Estimated by a model fitted to DFT

compound  method  work of separation (WoS) [J/m²]
Ti6O(0001) (P-31c) with a TiB2(0001) (P6/mmm) overlayer  estimated r²SCAN+rVV10  8.87
Mg2GeO4(111) (Fd-3m) with a MgAl2O4(111) (Fd-3m) overlayer  estimated r²SCAN+rVV10  4.59